Estimates, from a fitted model

ML-estimated Young's modulus E [GPa]
Ta0.46V0.54C 495
Ni$_3$In$_2$Nb$_6$O$_{21}$ 192
NbTiTaZrLaC$_5$ 340
Ti$_{0.42}$W$_{0.58}$C 517
Nb$_{0.4}$Co$_{2.6}$ 230
NiNdGe 100
Al2Si2O7 234
V2P0.09As0.91C 294